Machine-learning estimates, not calculations

Crystal	Method	Remark	Work of separation [J m-2]
Pnnm NiSb2(010) on P6/mmm Li3N(10-10)	estimated r2SCAN+rVV10	this method failed a lab check: work of separation	0.79